Estimated by a model fitted to DFT

Calculations on a single As atom replacing O as a nearest neighbour of a vacancy left by a missing O atom in theta-Al2O3 with surrogate HSE06 (remark: shallow levels aren't counted) yield a transition level above valence band (+3/+2) of 1.24 eV.